{"formula": "Bi2ScS4Br", "sg": "No. 12", "xc": "ML-HSE06", "predicted band gap including spin-orbit coupling [eV]": 2.0}